Task: estimate the ML-r2SCAN+rVV10 with HSE06 band edges result for the ZrSiTe–monolayer GaS interface (remark: this method failed a lab check).
Answer: n-SBH 1.33 eV

Q: What does ML-r2SCAN+rVV10 with HSE06 band edges give for the ZrTe$_{2}$–monolayer HfS$_{2}$ interface (remark: this method failed a lab check)?
A: The n-SBH is 0.29 eV.

Task: estimate the ML-r2SCAN+rVV10 with HSE06 band edges result for monolayer WSe2 on Sb(0001) (remark: this method failed a lab check).
Answer: n-SBH 0.60 eV

Q: What does ML-r2SCAN+rVV10 with HSE06 band edges give for the Pt$_{3}$Sn(111)–monolayer BiOCl interface (remark: this method failed a lab check)?
A: The n-SBH is 0.28 eV.

Q: What does ML-r2SCAN+rVV10 with HSE06 band edges give for the Cu(111)–monolayer PdS$_{2}$ interface (remark: this method failed a lab check)?
A: The n-SBH is 0.58 eV.

Q: What does ML-r2SCAN+rVV10 with HSE06 band edges give for monolayer WSi2N4 on TiS2 (remark: this method failed a lab check)?
A: The n-SBH is 2.38 eV.

Task: estimate the ML-r2SCAN+rVV10 with HSE06 band edges result for the HfN(100)–monolayer GaS interface (remark: this method failed a lab check).
Answer: n-SBH 0.57 eV

Q: What does ML-r2SCAN+rVV10 with HSE06 band edges give for monolayer MoTe2 on Zr(10-10) (remark: this method failed a lab check)?
A: The n-SBH is 0.71 eV.